Approximate values from a learned model for possibly hypothetical materials (not calculations):

Crystal  Symmetry  Functional  Effective hole mass [mₑ]
TaLuSr2O6  Pn-3  ML-r2SCAN  2.62
SnGa2F8  P-3m1  ML-r2SCAN  2.95
CaPb3O4  Cmmm  ML-r2SCAN+rVV10  0.53
ordered Cs1.75Na0.25MgI3Br  Immm  ML-r2SCAN+rVV10  2.10
Hg2Cs3Cl7  I4/mmm  ML-r2SCAN+rVV10  0.95
Sc2Ca6O11  P1  ML-r2SCAN  5.5
Pa2BiAuO8  I-4  ML-r2SCAN  1.81
Pb8Ti8O23  Pmm2  ML-r2SCAN  1.72
Cs2CeCl4F2  C2/m  ML-r2SCAN+rVV10  3.7
LaH2Cl  Cmcm  ML-r2SCAN+rVV10  0.63
Mo3Rb4K2Br15  Pnma  ML-r2SCAN+U  8.6
Dy3LaS6  P21/m  ML-r2SCAN  0.77
Cr2AgF7  Imma  ML-r2SCAN  9.4
CoBiSrO4  Cmcm  ML-r2SCAN  2.22
NpCaNaO5  Imm2  ML-r2SCAN  3.12
Ta2NiK4S8  P-1  ML-r2SCAN+rVV10  6.7